formula & symmetry & case & method & result \\
\hline
cubic Te2MnSi(110) surface & Fm-3m & - & ML-DFT-r2SCAN & r²SCAN ΔE_ads(Cl) -1.07 eV \\
tetragonal sodium hafnium nitride (Na4Hf9N14) & I4/m & (110) surface plane & an ML model of the study of adsorption in HSE06 (starting from r²SCAN's structures) & E_ads(Cl) from HSE06 -1.19 eV \\